Surrogate-model predictions

crystal & space group & system & theory & remark & result \\
\hline
4H-SiC & - & arsenic substituting for carbon paired with antimony substituting for carbon & ML-predicted HSE06 hybrid DFT & - & complex binding energy (As_C^+ + Sb_C^+ ⇌ (As_C–Sb_C)^2+, > 0 is attractive) -0.65 eV \\
rutile GeO2 & - & indium substituting for germanium paired with a manganese interstitial & surrogate HSE06 hybrid DFT & shallow levels aren't counted & transition level ε(3+/2+) measured from the VBM 0.86 eV \\
HfZrO4 & Pc & aluminum substituting for hafnium paired with arsenic substituting for oxygen, compositionally ordered alloy & surrogate HSE06 hybrid DFT & shallow levels aren't counted & transition level ε(2+/0) measured from the VBM 2.69 eV \\
hafnon (HfSiO4) & - & lanthanum substituting for hafnium paired with a hydrogen interstitial & ML-HSE06 hybrid DFT & - & complex binding energy (La_Hf^- + H_i^+ ⇌ (La_Hf–H_i)^0, > 0 is attractive) 0.53 eV \\